{"formula": "Ba3ZnIn", "sg": "Cmcm", "xc": "ML-r²SCAN", "T_lum (film thickness 10 nm) [%]": 37.5}
{"formula": "HfAl6Zn2Si3Pd4", "sg": "Cm", "xc": "ML-r²SCAN", "T_lum (film thickness 10 nm) [%]": 19.8}
{"formula": "Sr3Ga12Si2PdRh", "sg": "Pmm2", "xc": "ML-r²SCAN", "T_lum (film thickness 10 nm) [%]": 19.1}
{"formula": "PrNi3Co2", "sg": "P6/mmm", "xc": "ML-r²SCAN", "T_lum (film thickness 10 nm) [%]": 19.9}
{"formula": "Ta2TcWB4", "sg": "Amm2", "xc": "ML-r²SCAN", "T_lum (film thickness 10 nm) [%]": 22.2}
{"formula": "Cu2Ni3", "sg": "Fdd2", "xc": "ML-r²SCAN", "T_lum (film thickness 10 nm) [%]": 23.8}
{"formula": "Zr3MnMoAu2", "sg": "P-6m2", "xc": "ML-r²SCAN", "T_lum (film thickness 10 nm) [%]": 20.5}
{"formula": "Cs12Y8Ge2SeS11", "sg": "Cmcm", "xc": "ML-r2SCAN+rVV10", "T_lum (film thickness 10 nm) [%]": 80.4}
{"formula": "TaCo3Ru4", "sg": "I4cm", "xc": "ML-r²SCAN", "T_lum (film thickness 10 nm) [%]": 11.0}
{"formula": "La3IrIn3Si2", "sg": "P-62m", "xc": "ML-r²SCAN", "T_lum (film thickness 10 nm) [%]": 19.1}
{"formula": "Ta5Mn4Rh", "sg": "P4/mmm", "xc": "ML-r²SCAN", "T_lum (film thickness 10 nm) [%]": 13.0}
{"formula": "Cu3Ga2Al", "sg": "Cmmm", "xc": "ML-r²SCAN", "T_lum (film thickness 10 nm) [%]": 13.8}
{"formula": "Y3Bi3Al2", "sg": "Pm", "xc": "ML-r²SCAN", "T_lum (film thickness 10 nm) [%]": 22.5}
{"formula": "Ir3In2Sn2", "sg": "C2/m", "xc": "ML-r²SCAN", "T_lum (film thickness 10 nm) [%]": 33.1}
{"formula": "YPtZn3", "sg": "P4/nmm", "xc": "ML-r²SCAN", "T_lum (film thickness 10 nm) [%]": 34.9}
{"formula": "Ag2TaIr", "sg": "P4/mmm", "xc": "ML-r²SCAN", "T_lum (film thickness 10 nm) [%]": 21.9}
{"formula": "V8Ru3Pt4Rh3", "sg": "C2/m", "xc": "ML-r²SCAN", "T_lum (film thickness 10 nm) [%]": 9.3}
{"formula": "Ba2Pt6GeB", "sg": "R-3m", "xc": "ML-r²SCAN", "T_lum (film thickness 10 nm) [%]": 26.2}
{"formula": "Sr2Ir4GaCd3", "sg": "P6_3mc", "xc": "ML-r²SCAN", "T_lum (film thickness 10 nm) [%]": 24.3}
{"formula": "NiTc2Ir", "sg": "I4/mmm", "xc": "ML-r²SCAN", "T_lum (film thickness 10 nm) [%]": 8.49}
{"formula": "BiCoPdO6", "sg": "P-31c", "xc": "ML-r2SCAN+U", "T_lum (film thickness 10 nm) [%]": 59.6}
{"formula": "Pd2Pt3B2", "sg": "C2/m", "xc": "ML-r²SCAN", "T_lum (film thickness 10 nm) [%]": 28.2}
{"formula": "Ag5MgTe4", "sg": "Immm", "xc": "ML-r²SCAN", "T_lum (film thickness 10 nm) [%]": 59.2}
{"formula": "ScBaIr2B", "sg": "P4/mmm", "xc": "ML-r²SCAN", "T_lum (film thickness 10 nm) [%]": 27.5}